Surrogate-model predictions

surrogate r²SCAN+rVV10 gives tetragonal CoSn$_2$(110) on top of orthorhombic SrSn(010) a separation work of 1.32 J/m^2.

surrogate r²SCAN+rVV10 gives orthorhombic CuTe(001) on top of orthorhombic Pd$_7$Se$_4$(110) a separation work of 1.03 J/m^2.

surrogate r²SCAN+rVV10 predicts that orthorhombic YGe$_3$(010) on top of cubic Cu$_3$TaSe$_4$(100) (remark: this method failed a lab check: work of separation) has a separation work of 1.71 J/m^2.

surrogate r²SCAN+rVV10 gives tetragonal Ta$_5$Si$_3$(101) on top of orthorhombic K$_2$SO$_4$(100) (remark: this method failed a lab check: work of separation) a separation work of 0.91 J/m^2.

surrogate r²SCAN+rVV10 predicts that tetragonal In(001) on top of rhombohedral PdCoO$_2$(01$\bar{1}$5) has a separation work of 2.57 J/m^2.

surrogate r²SCAN+rVV10 gives tetragonal Ga$_2$AsP(001) [zincblende (100)] on top of orthorhombic Bi$_2$GeO$_5$(100) a separation work of 1.53 J/m^2.

surrogate r²SCAN+rVV10 gives tetragonal RuO$_2$(110) on top of cubic Au(110) a separation work of 1.41 J/m^2.

surrogate r²SCAN+rVV10 predicts that hexagonal CrSb(0001) on top of cubic Bi$_2$Ru$_2$O$_7$(111) has a separation work of 2.94 J/m^2.

surrogate r²SCAN+rVV10 gives tetragonal NbIr(100) on top of orthorhombic TiSi(110) a separation work of 4.54 J/m^2.

surrogate r²SCAN+rVV10 gives rhombohedral PdCoO$_2$(01$\bar{1}$2) on top of orthorhombic NiGe(011) a separation work of 1.71 J/m^2.

surrogate r²SCAN+rVV10 gives cubic YbIn(110) on top of hexagonal MoC(10$\bar{1}$1) a separation work of 2.6 J/m^2.

surrogate r²SCAN+rVV10 predicts that Pm-3m ThTe(111) on P63/mmc Os(10-11) has a separation work of 3.88 J/m^2.

surrogate r²SCAN+rVV10 gives orthorhombic RuAs$_2$(101) on top of cubic NbFeSb(110) a separation work of 2.76 J/m^2.

surrogate r²SCAN+rVV10 gives tetragonal Hf$_3$Si$_2$(100) on top of tetragonal MnF$_2$(100) (remark: this method failed a lab check: work of separation) a separation work of 2.18 J/m^2.

surrogate r²SCAN+rVV10 predicts that tetragonal TaNi$_2$(112) on top of cubic Mo$_3$Ge(100) has a separation work of 4.82 J/m^2.

surrogate r²SCAN+rVV10 predicts that Pm-3m NiAl(110) on I4/mmm Hf3Te2(001) has a separation work of 0.5 J/m^2.

surrogate r²SCAN+rVV10 predicts that Pm-3n Nb3Au(110) on Fm-3m InTe(100) has a separation work of 2.37 J/m^2.

surrogate r²SCAN+rVV10 gives cubic NdHg(110) on top of orthorhombic VB(010) a separation work of 3.05 J/m^2.

surrogate r²SCAN+rVV10 predicts that P63/mmc AuSn(10-10) on Fm-3m PbS(111) (remark: this method failed a lab check: work of separation) has a separation work of 0.51 J/m^2.

surrogate r²SCAN+rVV10 gives orthorhombic Ti$_3$B$_4$(001) on top of cubic ThRh$_3$(100) a separation work of 5.36 J/m^2.

surrogate r²SCAN+rVV10 gives Sb(0001) bonded to calcium hexaboride-type LaB$_6$(111) (remark: this method has passed no lab check, and failed one on pairs that react) an ideal work of separation (W$_{sep}$) of 0.54 J/m^2.

surrogate r²SCAN+rVV10 gives tetragonal TiAl$_3$(001) on top of cubic Co(110) a separation work of 4.3 J/m^2.

surrogate r²SCAN+rVV10 predicts that tetragonal Pb$_2$ZrTiO$_6$(100) [perovskite (110)] on top of orthorhombic BaTiO$_3$(010) has a separation work of 2.75 J/m^2.

surrogate r²SCAN+rVV10 gives Fm-3m Cu(100) on Im-3m Nb(100) a separation work of 3.42 J/m^2.